Surrogate-model predictions

| formula | method | remark | result |
|---|---|---|---|
| cubic ScSb (100)/orthorhombic AuSn4 (010) | ML-estimated r2SCAN+rVV10 | - | work per unit area to separate the interface into two free surfaces 0.75 J/m^2 |
| δ-Ni2Si (001)/tetragonal TiAl3 (112) | ML-estimated r2SCAN+rVV10 | - | work per unit area to separate the interface into two free surfaces 3.63 J/m^2 |
| rock-salt TbN (100)/pyrochlore Ca2Ta2O7 (100) | ML-estimated r2SCAN+rVV10 | - | work per unit area to separate the interface into two free surfaces 1.15 J/m^2 |
| hexagonal Tc (10-10)/cubic Mo3Ge (111) | ML-estimated r2SCAN+rVV10 | - | work per unit area to separate the interface into two free surfaces 4.79 J/m^2 |
| RuAl (110)–B-terminated ScB2 (0001) interface | ML-estimated r2SCAN+rVV10 | this method has passed no lab check, and failed one on pairs that react | reversible work per unit area to separate the interface into two free surfaces 5.12 J/m^2 |
| AlB2-type YSi2 (10-10)/cubic LaTe (100) | ML-estimated r2SCAN+rVV10 | - | work per unit area to separate the interface into two free surfaces 1.29 J/m^2 |
| B2 TiRe (111)/tetragonal Ir3Si (001) | ML-estimated r2SCAN+rVV10 | - | work per unit area to separate the interface into two free surfaces 5.75 J/m^2 |
| F-43m InP(110) on P-43m Cu3TaTe4(110) | ML-estimated r2SCAN+rVV10 | - | work per unit area to separate the interface into two free surfaces 0.74 J/m^2 |
| Pm-3m SrTl(110) on P42/mnm V8N(110) | ML-estimated r2SCAN+rVV10 | - | work per unit area to separate the interface into two free surfaces 2.19 J/m^2 |
| α-Pt2Si (100)/hexagonal Zr (10-10) | ML-estimated r2SCAN+rVV10 | - | work per unit area to separate the interface into two free surfaces 4.31 J/m^2 |
| body-centered tetragonal In (110)/trigonal Co2AlSi2 (11-20) | ML-estimated r2SCAN+rVV10 | - | work per unit area to separate the interface into two free surfaces 1.71 J/m^2 |
| Al(111) on BaF2(111) (fluorite structure) | ML-estimated r2SCAN+rVV10 | this method failed a lab check: a work of adhesion's change between two substrates | reversible work per unit area to separate the interface into two free surfaces 0.51 J/m^2 |
| hexagonal YGa2 (0001)/CsCl-type PrCd (111) | ML-estimated r2SCAN+rVV10 | - | work per unit area to separate the interface into two free surfaces 2.23 J/m^2 |
| cubic HfW2 (111)/cubic SrTiO3 (100) | ML-estimated r2SCAN+rVV10 | this method failed a lab check: work of separation | work per unit area to separate the interface into two free surfaces 2.78 J/m^2 |
| Mo (110)–BaO (110) interface | ML-estimated r2SCAN+rVV10 | this method failed a lab check: a work of adhesion's change between two substrates | reversible work per unit area to separate the interface into two free surfaces 1.53 J/m^2 |
| hexagonal Ta5N6 (0001)/hexagonal Ta2AlC (0001) | ML-estimated r2SCAN+rVV10 | - | work per unit area to separate the interface into two free surfaces 2.95 J/m^2 |